| formula | space group | method | estimated electronic band gap [eV] |
|---|---|---|---|
| Zn2Mn4Zr3 | P-3m1, #164 | ML-r²SCAN | 0.0 |
| BiIn3Mg20Y | P6, #168 | ML-rev-vdW-DF2 | 0.0 |
| Th3GaIn2RbTe3 | Immm, #71 | ML-r²SCAN+rVV10 | 0.0 |
| Mo2NiTlNa3Cl6O6 | C2/m, #12 | ML-r²SCAN+U | 2.7 |
| Mo3Mn3YP4 | P-42m, #111 | ML-r²SCAN | 0.0 |
| PdFeCs4SbP3 | Imm2, #44 | ML-r²SCAN | 0.4 |
| Al6CrHf | P4/mmm, #123 | ML-r²SCAN | 0.0 |
| Hf2O7S | I4/mcm, #140 | ML-r²SCAN+rVV10 | 4.5 |
| Hf7P4 | C2/m, #12 | ML-GGA-PBEsol | 0.0 |
| Pu3Y3SbO4 | Immm, #71 | ML-r²SCAN | 0.0 |
| Si20Ni3Mo6 | Fm-3m, #225 | ML-r²SCAN | 0.0 |
| InLaSe3 | R3m, #160 | ML-r²SCAN+rVV10 | 0.8 |
| Pt2SrBaO6 | P31m, #157 | ML-r²SCAN | 2.3 |
| RuPdBr6 | C2/m, #12 | ML-r²SCAN+rVV10 | 0.4 |
| Al2LaGe | C2/m, #12 | ML-r²SCAN | 0.0 |
| Hf4Ca3Po2O15 | P-6m2, #187 | ML-r²SCAN | 2.7 |